Surrogate-model predictions

At the ML-estimated r2SCAN+rVV10 level, P42/nmc ZrO2(001) on C2/m ZnV2O6(10-1) shows a work of separation W_sep of 0.91 J m⁻².

According to ML-estimated r2SCAN+rVV10, Zn(0001) on Sn-ended Zr2SnC(0001) (211 MAX structure) (remark: this method has passed no lab check, and failed one on pairs that react) has a work of separation W_sep of 1.39 J m⁻².

At the ML-estimated r2SCAN+rVV10 level, Ru(0001) bonded to B-terminated Ta2B(001) (CuAl2 structure) (remark: this method has passed no lab check, and failed one on pairs that react) shows a work of separation W_sep of 5.47 J m⁻².

According to ML-estimated r2SCAN+rVV10, the hexagonal LaZn5(0001)/tetragonal W5Si3(101) interface has a work of separation W_sep of 3.6 J m⁻².

According to ML-estimated r2SCAN+rVV10, Fm-3m SrTe(100) on P-421m BaS3(001) has a work of separation W_sep of 0.43 J m⁻².

At the ML-estimated r2SCAN+rVV10 level, the α-W(110)/orthorhombic LiC(011) interface (remark: this method failed a lab check: work of separation) shows a work of separation W_sep of 1.97 J m⁻².

According to ML-estimated r2SCAN+rVV10, the cubic GaSb(110)/perovskite GdGaO3(100) interface has a work of separation W_sep of 0.53 J m⁻².

At the ML-estimated r2SCAN+rVV10 level, the orthorhombic ScSi(111)/tetragonal Ti4O5(100) interface shows a work of separation W_sep of 2.15 J m⁻².